# Learned estimates of DFT results for possibly hypothetical materials (not simulated directly)

| Compound | Method | Remark | Result |
|---|---|---|---|
| a-Se0.62Si0.29Te0.09 | ML-DFT-HSE06 | a learned potential made the glass | estimated bandgap without tail states 2.65 eV |
| amorphous silicon magnesium oxynitride (Si0.78Mg0.22O1.55N0.153) | ML-DFT-HSE06 | a learned potential made the glass | estimated band gap including tail states 4.92 eV |